Estimates for ideal, clean interfaces

According to estimated r2SCAN+rVV10, Fm-3m Co2FeAl(110) on Fm-3m Li2S(110) (remark: this method failed a lab check: work of separation) has a work of separation of 1.3 J/m².
At the estimated r2SCAN+rVV10 level, the interface between CuZn(110) and polar orthorhombic hafnia-structured HfO2(100) (remark: this method failed a lab check: a work of adhesion's change between two substrates) shows a work of separation of 0.96 J/m².
At the estimated r2SCAN+rVV10 level, the TiTc(111) [Pm-3m]/Cd(0001) [P6_3/mmc] interface shows a work of separation of 2.4 J/m².
According to estimated r2SCAN+rVV10, P-421m BaS3(001) on Ia-3 AgSbF6(100) has a work of separation of 0.42 J/m².
According to estimated r2SCAN+rVV10, the Nb2GaC(0001) [P6_3/mmc]/SrZrO3(100) [Pm-3m] interface (remark: this method failed a lab check: work of separation) has a work of separation of 1.82 J/m².
At the estimated r2SCAN+rVV10 level, the K2S(110) [Fm-3m]/ZrO2(001) [P4_2/nmc] interface shows a work of separation of 0.64 J/m².
At the estimated r2SCAN+rVV10 level, the Cu3Al(021) [Pmmn]/Fe3Al(100) [Fm-3m] interface shows a work of separation of 3.33 J/m².
According to estimated r2SCAN+rVV10, the CrO2(110) [P4_2/mnm]/YCuO2(11-22) [P6_3/mmc] interface (remark: this method failed a lab check: work of separation) has a work of separation of 2.01 J/m².
At the estimated r2SCAN+rVV10 level, the TaS2(0001) [P6_3/mmc]/BiInO3(100) [Pna2_1] interface (remark: this method failed a lab check: work of separation) shows a work of separation of 0.48 J/m².
According to estimated r2SCAN+rVV10, the Au(110) [Fm-3m]/ZnF2(100) [P4_2/mnm] interface (remark: this method failed a lab check: work of separation) has a work of separation of 0.46 J/m².
At the estimated r2SCAN+rVV10 level, the Al(100) [Fm-3m]/TaO2(110) [P4_2/mnm] interface shows a work of separation of 1.76 J/m².
According to estimated r2SCAN+rVV10, the PdCoO2(0001) [R-3m]/Nb3Te(111) [Pm-3n] interface has a work of separation of 4.78 J/m².
At the estimated r2SCAN+rVV10 level, the BaAg5(11-21) [P6/mmm]/Nb2Se(100) [C2/m] interface shows a work of separation of 1.41 J/m².
At the estimated r2SCAN+rVV10 level, the In(101) [I4/mmm]/IrO2(101) [P4_2/mnm] interface shows a work of separation of 2.29 J/m².
At the estimated r2SCAN+rVV10 level, the Au(111) [Fm-3m]/CsCl(110) [Pm-3m] interface (remark: this method failed a lab check: work of separation) shows a work of separation of 0.44 J/m².
According to estimated r2SCAN+rVV10, the CrB4(101) [Pnnm]/Th(100) [Fm-3m] interface has a work of separation of 3.01 J/m².
At the estimated r2SCAN+rVV10 level, the interface between La(111) and baddeleyite-structured HfO2(111) (remark: this method failed a lab check: a work of adhesion's change between two substrates) shows a work of separation of 1.67 J/m².
At the estimated r2SCAN+rVV10 level, the NiSi2(111) [Fm-3m]/Mo2N(100) [I4_1/amd] interface shows a work of separation of 2.73 J/m².
At the estimated r2SCAN+rVV10 level, the CoSi2(111) [Fm-3m]/Fe(110) [Im-3m] interface shows a work of separation of 4.22 J/m².
According to estimated r2SCAN+rVV10, the Nb2B3(111) [Cmcm]/Cu(100) [Fm-3m] interface has a work of separation of 3.31 J/m².
According to estimated r2SCAN+rVV10, the La2TiO5(001) [Pnma]/PbTi3O7(100) [P2_1/m] interface has a work of separation of 2.1 J/m².
At the estimated r2SCAN+rVV10 level, the SrNbO3(100) [Pnma]/MnGa(001) [P4/mmm] interface shows a work of separation of 2.37 J/m².
According to estimated r2SCAN+rVV10, the BaTiO3(100) [Amm2]/Sb2S3(101) [Pnma] interface has a work of separation of 0.56 J/m².
According to estimated r2SCAN+rVV10, the AgGaSe2(103) [I-42d]/Ga2O3(100) [C2/m] interface has a work of separation of 0.32 J/m².
According to estimated r2SCAN+rVV10, Fm-3m Pt(110) on Pm-3m PaIr3(110) has a work of separation of 5.74 J/m².
At the estimated r2SCAN+rVV10 level, the BeAl2O4(100) [Pnma]/AlTaO4(001) [Pbcn] interface shows a work of separation of 2.01 J/m².
At the estimated r2SCAN+rVV10 level, the NbRh3(100) [Pm-3m]/Cr5B3(101) [I4/mcm] interface shows a work of separation of 5.54 J/m².
According to estimated r2SCAN+rVV10, the TaGe2(0001) [P6_222]/NiSi2(111) [Fm-3m] interface has a work of separation of 2.35 J/m².
At the estimated r2SCAN+rVV10 level, the Al(111) [Fm-3m]/LaSb(100) [Fm-3m] interface shows a work of separation of 1.04 J/m².
At the estimated r2SCAN+rVV10 level, I4/mcm RbN3(100) on I-42m Cu2HgSiTe4(103) shows a work of separation of 0.36 J/m².
At the estimated r2SCAN+rVV10 level, the Bi(01-12) [R-3m]/Hf5Si3(10-10) [P6_3/mcm] interface shows a work of separation of 2.41 J/m².
According to estimated r2SCAN+rVV10, the TiB(001) [Pnma]/Pb(111) [Fm-3m] interface has a work of separation of 2.27 J/m².